Surrogate-model predictions

With ML-predicted r²SCAN+rVV10, we obtain for P42/mnm MoO2(100) on P63/mmc CuScO2(11-22) (remark: this method failed a lab check: work of separation) a work of separation of 1.6 J/m².